Values estimated by a neural network (not first-principles results)

With ML-r2SCAN, we obtain for amorphous SiO2/HfO2 with an oxide layer of 50% Nb and 50% In (remark: a learned potential made the glass; this method failed a lab check; the HfO2 is largely crystalline) a shift in threshold voltage of -0.137 V.